Machine-learning estimates, not calculations

According to surrogate HSE06 hybrid DFT, Be(Zr)-Y(Zr) in ordered Hf0.5Zr0.5O2 (Pc) (ordered alloy phase) (remark: shallow levels aren't counted) has a charge-state transition level (−/3−) under the CBM of 3.78 eV.

According to estimated HSE06 hybrid DFT, Al(Hf)-Ni(i) in monoclinic HfO2 has a complex binding energy ((Al(Hf)–Ni(i))^• from Al(Hf)′ + Ni(i)^••, positive if bound) of 1.48 eV.

At the ML-estimated HSE06 hybrid DFT level, Co(C)-P(Si) in 4H-SiC shows a complex binding energy ((Co(C)–P(Si))^•• from Co(C)^• + P(Si)^•, positive if bound) of 0.25 eV.

At the ML-HSE06 hybrid DFT level, C(i)-Mn(i) in Si shows a complex binding energy (neutral pair from neutral constituents, positive if bound) of 2.25 eV.

At the surrogate HSE06 hybrid DFT level, Ag diffusing interstitially in diamond-cubic C (Fd-3m) (1- charge state) shows a migration barrier of 5.39 eV.

According to estimated HSE06 hybrid DFT, Ge(Si)-Re(Si) in alpha-quartz SiO2 has a complex binding energy ((Ge(Si)–Re(Si))^•• from Ge(Si)^× + Re(Si)^••, positive if bound) of -0.01 eV.

According to estimated HSE06 hybrid DFT, N(O)-Nb(Al) in theta-Al2O3 (remark: shallow levels aren't counted) has a charge-state transition level (2+/+) referenced to the VBM of 0.51 eV.

At the estimated HSE06 hybrid DFT level, Mg(Zr)-Zn(Zr) in monoclinic ZrO2 (P21/c) shows a complex binding energy ((Mg(Zr)–Zn(Zr))′ from Mg(Zr)^× + Zn(Zr)′, positive if bound) of 1.14 eV.

According to ML-HSE06 hybrid DFT, C on N's site next to F on N's site in wurtzite GaN (P63mc) has a complex binding energy (EF = Ev + Eg/2, positive if bound) of 1.12 eV.